material=ZrN0.882P0.098, property=ML-estimated Young's modulus, value=340 GPa
Mg1.96Cd0.04Si has an ML-estimated Young modulus of 110 GPa.